Machine-learning estimates, not calculations

4H-SiC, Zn-on-C substitution and N substituting for C side by side / estimated HSE06 (remark: shallow levels aren't counted) / thermodynamic charge transition level (+1/0) from the valence band: 0.83 eV
AlN in P63mc, interstitially diffusing Ta carrying total charge +5, wurtzite / estimated r2SCAN / migration barrier: 2.19 eV